Estimated by a model fitted to DFT

We ran surrogate HSE06 on the Sr_Hf substitutional defect adjacent to Re on the Hf sublattice in monoclinic HfO2 and found that its binding energy (positive if they attract) (Re_Hf(+3) + Sr_Hf(0) → Re_Hf–Sr_Hf(+3)) is 0.21 eV.